Estimates, from a fitted model

Columns: ML-estimated enthalpy of formation ΔH_f [eV per atom]; ML-estimated shear modulus [gigapascals]; ML-estimated volume per atom [Å³]; ML-estimated total thermal conductivity [W/(cm K)]
Sm6SrO8 is -3.44 58 16.1 0.075
lithium gallium hydride is -0.14 7.5 12.0 0.0340
Hf0.16Zr0.84Zn2 is -0.39 61 16.9 0.193
KFeBr4 is -1.16 5.3 33 0.0116
Co3N2 is 0.00 76 9.4 0.098
RbCu2Te2 is -0.51 12.9 27 0.078
Ag3Bi is 0.03 18.8 19.9 0.343
Zn9Sn3N2 is 0.08 26.8 17.0 0.146
NiC2 is 0.33 101 8.3 0.371
Ti3Pb is -0.23 38.0 18.4 0.059
IO is -0.22 9.8 24 0.0223
Au4C3 is 0.63 27.3 15.9 0.132
In2Co3 is 0.01 49.6 15.2 0.087
YTlI3Cl is -1.50 7.5 39 0.00452
Ce5Rh2 is -0.53 13.1 28 0.0098
Nb4.07Ho8.93 is -0.02 26.3 26 0.103
HfAlV is -0.31 61 17.2 0.124
RuS1.85O0.05 [Pa-3] is -0.70 130 14.6 0.166
MoCl6 is -0.88 6.8 26 0.0147
K4Li5B3O9 is -2.40 22.8 12.2 0.0187
Ba3Zn5Si4 is -0.36 35.7 24 0.082
Cu2Si is -0.06 53 12.8 0.71
SnPb2Cl6 is -1.19 10.6 26 0.0052
YbO3Ru is -2.34 72 11.2 0.0439